formula	space group	system	functional	remark	result
Ti8GaC4	I4/m, tetragonal	C vacancy diffusion, path: the easiest	ML-r2SCAN on a learned potential's paths	-	barrier height for migration 3.00 eV
PrRe4Si2	Cmmm, orthorhombic	-	ML-r2SCAN	-	plasma energy ħω_p 3.78 eV
SrNb2O6	P21/c	Cr on Nb's site	ML-r2SCAN with HSE06 band edges	further charges may be stable	(+/0) donor level above the valence band 1.77 eV
C22H22Sr2N8O6S2	P-1, triclinic	-	ML-r2SCAN+rVV10	-	hole effective mass 12.9 m0
ScNiGa2 on a zinc oxide (000-1) substrate	-	-	ML-r2SCAN with HSE06 band edges	this method failed a lab check	ΦBn -0.02 eV
L12 Mg3Sn	-	paired Sn-on-Mg and Mg-on-Sn antisites, charge: 0	ML-r2SCAN	-	swap energy ΔE_swap for two nearby atoms 0.87 eV
ZnGa5Al2	P-1, triclinic	(10-1) facet	an ML model of the study of adsorption in HSE06+D4 (starting from r2SCAN's structures)	-	H adsorption energy (HSE06+D4) 0.15 eV
Be2Si2AsP3	C2, monoclinic	C dopant on an As site	ML-r2SCAN with HSE06 band edges	further charges may be stable	(0/-) acceptor level above the valence band 0.06 eV